non-crystalline Fe59Sr41
functional: ML-r2SCAN
remark: a learned potential made the glass; the modulus is about 15% above a fully relaxed glass's
Young's modulus: 31.2 GPa

Sb46Si9Te45 glass
functional: ML-r2SCAN+rVV10
remark: a learned potential made the glass
Young's modulus: 22.2 GPa

amorphous Hf83Al17 oxynitride with 11% N
functional: ML-r2SCAN+rVV10
remark: a learned potential made the glass
Young's modulus: 158 GPa

Ta2O5-SiO2-Al2O3-La2O3 glass (29.9 mol% Ta2O5, 9.5 mol% Al2O3 and 6.6 mol% La2O3, balance SiO2)
functional: ML-r2SCAN+rVV10
remark: a learned potential made the glass
Young's modulus: 75 GPa

amorphous B48Fe30Ba22 oxynitride with 27% N
functional: ML-r2SCAN+rVV10
remark: a learned potential made the glass
Young's modulus: 52.4 GPa

Ge44Nb29S27 glass
functional: ML-r2SCAN+rVV10
remark: a learned potential made the glass
Young's modulus: 86 GPa

Si0.51Hf0.35Ge0.08Ti0.06O2 glass
functional: ML-r2SCAN+rVV10
remark: a learned potential made the glass
Young's modulus: 79 GPa

Ge29S13Te58 glass
functional: ML-r2SCAN+rVV10
remark: a learned potential made the glass
Young's modulus: 20.7 GPa

amorphous Si70C21H6N3 at 2.044 g/cm³
functional: ML-r2SCAN+rVV10
remark: a learned potential made the glass
Young's modulus: 97 GPa

non-crystalline B9Fe65Si10Ti16
functional: ML-r2SCAN
remark: a learned potential made the glass; the modulus is about 15% above a fully relaxed glass's
Young's modulus: 148 GPa

amorphous Al69N15B10H6 at 2.494 g/cm³
functional: ML-r2SCAN+rVV10
remark: a learned potential made the glass
Young's modulus: 141 GPa

Ge34Hf41Se25 glass
functional: ML-r2SCAN+rVV10
remark: a learned potential made the glass
Young's modulus: 84 GPa

Hf0.45Mg0.39Zr0.16OxNy glass (N/(N+O) = 0.18)
functional: ML-r2SCAN+rVV10
remark: a learned potential made the glass
Young's modulus: 143 GPa

amorphous Co61Mg16Zn13Sr10 oxide
functional: ML-r2SCAN+rVV10
remark: a learned potential made the glass
Young's modulus: 91 GPa

non-crystalline Al94Ti6 (2.326 g/cm3)
functional: ML-r2SCAN+rVV10
remark: a learned potential made the glass
Young's modulus: 102 GPa

Ge20S57Te23 glass
functional: ML-r2SCAN+rVV10
remark: a learned potential made the glass
Young's modulus: 15.0 GPa

SiO2-HfO2-La2O3 glass (41.5 mol% HfO2 and 9.3 mol% La2O3, balance SiO2)
functional: ML-r2SCAN+rVV10
remark: a learned potential made the glass
Young's modulus: 90 GPa

amorphous P11Te68Se21
functional: ML-r2SCAN+rVV10
remark: a learned potential made the glass
Young's modulus: 18.4 GPa

amorphous La67Lu19Nb14 oxide
functional: ML-r2SCAN+rVV10
remark: a learned potential made the glass
Young's modulus: 85 GPa

Al2O3/Nb2O5-doped HfO2 glass (14.3 mol% Al2O3 and 4.8 mol% Nb2O5)
functional: ML-r2SCAN+rVV10
remark: a learned potential made the glass
Young's modulus: 147 GPa

Se45Sn55 glass
functional: ML-r2SCAN+rVV10
remark: a learned potential made the glass
Young's modulus: 29.5 GPa

amorphous Fe62P19W7Co12
functional: ML-r2SCAN
remark: a learned potential made the glass; the modulus is about 15% above a fully relaxed glass's
Young's modulus: 155 GPa

B2O3-HfO2-MgO glass (31.2 mol% HfO2 and 27 mol% MgO, balance B2O3)
functional: ML-r2SCAN+rVV10
remark: a learned potential made the glass
Young's modulus: 83 GPa

ZnO-Ga2O3-SiO2 glass (23.5 mol% Ga2O3 and 13.6 mol% SiO2, balance ZnO)
functional: ML-r2SCAN+rVV10
remark: a learned potential made the glass
Young's modulus: 92 GPa